# Surrogate-model predictions for materials that may not exist

We ran ML-r²SCAN + spin-orbit coupling on ordered TlI0.75Cl0.25 (Cmmm) and found that its valence-band linear Rashba/Dresselhaus spin-splitting coefficient is 0.0000 eV Å.
When Li8Cu12P10S35 (P3) is calculated with ML-r²SCAN + spin-orbit coupling, the valence-band linear Rashba/Dresselhaus spin-splitting coefficient is 0.0641 eV Å.
We ran ML-r²SCAN + spin-orbit coupling on La(NH3)2Br2 (C2/m) and found that its valence-band linear Rashba/Dresselhaus spin-splitting coefficient is 0.0000 eV Å.
We ran ML-r²SCAN + spin-orbit coupling on CuClF (P21/c) and found that its valence-band linear Rashba/Dresselhaus spin-splitting coefficient is 0.0000 eV Å.
We ran ML-r²SCAN + spin-orbit coupling on Na2TlSbBr6 (Cc) and found that its valence-band linear Rashba/Dresselhaus spin-splitting coefficient is 0.1673 eV Å.
When CsGaSe3 (P21/c) is calculated with ML-r²SCAN + spin-orbit coupling, the valence-band linear Rashba/Dresselhaus spin-splitting coefficient is 0.0000 eV Å.
When C24H20I4O4 (P-1) is calculated with ML-r²SCAN + spin-orbit coupling, the valence-band linear Rashba/Dresselhaus spin-splitting coefficient is 0.0000 eV Å.
When C22H20MnN6O10 (P-1) is calculated with ML-r²SCAN + spin-orbit coupling, the valence-band linear Rashba/Dresselhaus spin-splitting coefficient is 0.0000 eV Å.